According to an ML model of a dielectric-dependent hybrid+SOC, β-Al0.75Ga1.25O3/β-Al1.25Ga0.75O3 on β-Al0.5Ga1.5O3(001) (remark: this method failed a lab check) has a conduction band offset of β-Al1.25Ga0.75O3 with respect to β-Al0.75Ga1.25O3 of 0.5 eV. According to an ML model of a dielectric-dependent hybrid+SOC, β-Al0.75In0.25GaO3/β-Al0.5In0.25Ga1.25O3 on β-Ga2O3(001) (remark: this method failed a lab check) has a conduction band offset of β-Al0.5In0.25Ga1.25O3 with respect to β-Al0.75In0.25GaO3 of -0.2 eV. At the ML model of a dielectric-dependent hybrid+SOC level, the PbHfxSn1−xO3 (x = 0.25)/K0.5Ag0.5Ta0.5Nb0.5O3 interface, strained to K0.5Ag0.5SbO3 (001) (remark: this method failed a lab check) shows a conduction band offset of K0.5Ag0.5Ta0.5Nb0.5O3 with respect to PbHf0.25Sn0.75O3 of -0.7 eV. At the ML model of a dielectric-dependent hybrid+SOC level, the LaGaO3/La0.5Y0.5Al0.25Sc0.75O3 interface, strained to La0.5Bi0.5Al0.25Sc0.75O3 (001) (remark: this method failed a lab check) shows a conduction band offset of La0.5Y0.5Al0.25Sc0.75O3 with respect to LaGaO3 of 0.9 eV. At the ML model of a dielectric-dependent hybrid+SOC level, the β-Al0.25In0.5Ga1.25O3/β-Al1.25In0.5Ga0.25O3 interface, strained to β-Al0.5In0.25Ga1.25O3 (−201) (remark: this method failed a lab check) shows a conduction band offset of β-Al1.25In0.5Ga0.25O3 with respect to β-Al0.25In0.5Ga1.25O3 of 0.6 eV. At the ML model of a dielectric-dependent hybrid+SOC level, Ba0.5Pb0.5Hf0.5Ti0.5O3/LaAl0.25Sc0.75O3 on PbHfO3(001) (remark: this method failed a lab check) shows a conduction band offset of LaAl0.25Sc0.75O3 with respect to Ba0.5Pb0.5Hf0.5Ti0.5O3 of 2.0 eV. At the ML model of a dielectric-dependent hybrid+SOC level, the LaxBi1−xScO3 (x = 0.5)/LaScO3 interface, strained to LaGa0.75Sc0.25O3 (001) (remark: this method failed a lab check) shows a conduction band offset of LaScO3 with respect to La0.5Bi0.5ScO3 of 1.6 eV. At the ML model of a dielectric-dependent hybrid+SOC level, the CaxPb1−xTiO3 (x = 0.5)/KTaO3 interface, strained to PbTiO3 (001) (remark: this method failed a lab check) shows a conduction band offset of KTaO3 with respect to Ca0.5Pb0.5TiO3 of 0.0 eV. According to an ML model of a dielectric-dependent hybrid+SOC, KTa0.5Sb0.5O3/CaSnO3 on PbHf0.5Ti0.5O3(001) (remark: this method failed a lab check) has a conduction band offset of CaSnO3 with respect to KTa0.5Sb0.5O3 of -0.5 eV. According to an ML model of a dielectric-dependent hybrid+SOC, the β-Al1.25In0.5Ga0.25O3/β-Al0.25In0.25Ga1.5O3 interface, strained to β-AlGaO3 (001) (remark: this method failed a lab check) has a conduction band offset of β-Al0.25In0.25Ga1.5O3 with respect to β-Al1.25In0.5Ga0.25O3 of -0.4 eV. According to an ML model of a dielectric-dependent hybrid+SOC, the SrZrO3/Ba0.5Ca0.5Sn0.75Ge0.25O3 interface, strained to LSAT (001) (remark: this method failed a lab check) has a conduction band offset of Ba0.5Ca0.5Sn0.75Ge0.25O3 with respect to SrZrO3 of -2.1 eV. At the ML model of a dielectric-dependent hybrid+SOC level, the PbTiO3/CaZrxTi1−xO3 (x = 0.75) interface, strained to AgNbO3 (001) (remark: this method failed a lab check) shows a conduction band offset of CaZr0.75Ti0.25O3 with respect to PbTiO3 of 1.2 eV. According to an ML model of a dielectric-dependent hybrid+SOC, LaIn0.25Lu0.75O3/Sr0.5Pb0.5ZrO3 on Ba0.5Ca0.5HfO3(001) (remark: this method failed a lab check) has a conduction band offset of Sr0.5Pb0.5ZrO3 with respect to LaIn0.25Lu0.75O3 of -1.4 eV. According to an ML model of a dielectric-dependent hybrid+SOC, the CaSnxTi1−xO3 (x = 0.5)/BaxSr1−xHfO3 (x = 0.5) interface, strained to LSAT (001) (remark: this method failed a lab check) has a conduction band offset of Ba0.5Sr0.5HfO3 with respect to CaSn0.5Ti0.5O3 of 0.6 eV. According to an ML model of a dielectric-dependent hybrid+SOC, the LaAlxY1−xO3 (x = 0.25)/PbSnO3 interface, strained to PbZr0.25Sn0.75O3 (001) (remark: this method failed a lab check) has a conduction band offset of PbSnO3 with respect to LaAl0.25Y0.75O3 of -3.1 eV. According to an ML model of a dielectric-dependent hybrid+SOC, the SrZrO3/BaxCa1−xTiO3 (x = 0.5) interface, strained to SrTiO3 (001) (remark: this method failed a lab check) has a conduction band offset of Ba0.5Ca0.5TiO3 with respect to SrZrO3 of -1.8 eV.